Surrogate-model predictions

Hf1 O4 Zr1 (Pc), nearest-neighbor W_Hf–Ca_Zr pair, long-range-ordered alloy | surrogate HSE (remark: shallow levels aren't counted) | trap level Et − Ev (0/-) 3.42 eV
diamond (C), nearest-neighbor H_i–Be_i pair | ML-estimated HSE (remark: shallow levels aren't counted) | trap level Et − Ev (0/-) 5.06 eV
monoclinic HfO2, nearest-neighbor La_Hf–Br_O pair | ML-HSE (remark: shallow levels aren't counted) | trap level Et − Ev (0/2-) 5.35 eV
4H-SiC (P63mc), nearest-neighbor V_Si–As_C pair | estimated HSE (remark: shallow levels aren't counted) | trap level Et − Ev (+/0) 0.45 eV